Estimated by a model fitted to DFT

| compound | functional | remark | W_sep [J/m2] |
|---|---|---|---|
| P6/mmm YSi2(10-11) on R-3m Ti5Al2C3(0001) | ML-estimated r2SCAN+rVV10 | - | 3.4 |
| Fd-3m C(100) deposited on I-42m Cu2HgSiTe4(110) | ML-estimated r2SCAN+rVV10 | - | 1.6 |
| P63/mcm Hf5Si3(0001) deposited on Pnma SrRuO3(010) | ML-estimated r2SCAN+rVV10 | - | 5 |
| Ti(0001)/TaB(111) | ML-estimated r2SCAN+rVV10 | this method has passed no lab check, and failed one on pairs that react | 5.2 |
| Fd-3m YPt2(111) deposited on P21/m MoTe2(001) | ML-estimated r2SCAN+rVV10 | - | 1.6 |
| I41md NbP(001) deposited on Fm-3m HoS(100) | ML-estimated r2SCAN+rVV10 | - | 2.2 |
| Im-3m Mo(100) deposited on Pnna GeAsSe(001) | ML-estimated r2SCAN+rVV10 | this method failed a lab check: work of separation | 2.7 |
| Pmmn Cu3Al(021) deposited on R-3c Ga2O3(0001) | ML-estimated r2SCAN+rVV10 | this method failed a lab check: work of separation | 1.9 |
| P63/mmc NiAs(10-10) deposited on Fd-3m Bi2Ru2O7(110) | ML-estimated r2SCAN+rVV10 | - | 1.5 |
| Cmcm HfSi2(010) deposited on C2/c MgGeO3(110) | ML-estimated r2SCAN+rVV10 | this method failed a lab check: work of separation | 1.4 |
| Pnma Pt2Ge3(001) deposited on P63/mmc Co(0001) | ML-estimated r2SCAN+rVV10 | - | 3 |
| Pm-3m CuAu3(111) deposited on Pnnm Pd2B(101) | ML-estimated r2SCAN+rVV10 | - | 2.7 |
| Imm2 Cu2GeTe3(010) deposited on I-4 Zr3Te(101) | ML-estimated r2SCAN+rVV10 | - | 2.4 |
| Pm-3m NbIr3(100) deposited on Pnma IrGe(001) | ML-estimated r2SCAN+rVV10 | - | 4.3 |
| I4/mmm TiGa3(001) deposited on P4/mmm Ba2Nb5O9(001) | ML-estimated r2SCAN+rVV10 | - | 1.6 |
| Fm-3m Ir(111) deposited on R-3m CaCN2(11-20) | ML-estimated r2SCAN+rVV10 | this method failed a lab check: work of separation | 1.2 |
| Pnma GeSe(001) on I-42d CuGaSe2(110) | ML-estimated r2SCAN+rVV10 | - | 0.4 |
| P6/mmm BaAg5(0001) deposited on R-3c InF3(0001) | ML-estimated r2SCAN+rVV10 | this method failed a lab check: work of separation | 1.7 |
| Pm-3m ScPt(110) on Pm-3n V3Ge(100) | ML-estimated r2SCAN+rVV10 | - | 3.3 |
| P6322 Ni3N(11-21) deposited on Im-3m Mo(100) | ML-estimated r2SCAN+rVV10 | - | 4.6 |
| I4/mmm HfH2(101) on I4/mmm TiAl3(112) | ML-estimated r2SCAN+rVV10 | - | 2.5 |
| Al(001) on VB(111) (CrB structure) | ML-estimated r2SCAN+rVV10 | this method has passed no lab check, and failed one on pairs that react | 3.4 |
| Pm-3m RuAl(110) on Pm-3m YB6(110) | ML-estimated r2SCAN+rVV10 | - | 4 |
| TiAl(101)/TaSi2(0001) | ML-estimated r2SCAN+rVV10 | this method has passed no lab check, and failed one on pairs that react | 4.3 |
| P4mm BaTiO3(110) deposited on Ia-3 La2O3(110) | ML-estimated r2SCAN+rVV10 | - | 1.7 |
| NiAl(110)/Li2O(111) | ML-estimated r2SCAN+rVV10 | this method failed a lab check: a work of adhesion's change between two substrates | 0.6 |
| Cc Cu2GeSe3(010) deposited on Cmce P(010) | ML-estimated r2SCAN+rVV10 | - | 0.2 |
| F-43m GaSb(111)B deposited on P63/mmc WSe2(0001) | ML-estimated r2SCAN+rVV10 | - | 0.3 |
| Pt(111)/YB2(10−11) | ML-estimated r2SCAN+rVV10 | this method has passed no lab check, and failed one on pairs that react | 4.1 |
| Pmmn RuB2(110) deposited on Pna21 MgGeN2(010) | ML-estimated r2SCAN+rVV10 | this method failed a lab check: work of separation | 2.6 |
| P4/nmm LaSF(101) deposited on Fm-3m Ba2MgWO6(100) | ML-estimated r2SCAN+rVV10 | - | 1.1 |
| Pm-3m NdCd(110) deposited on R-3m Y2C(0001) | ML-estimated r2SCAN+rVV10 | - | 1.9 |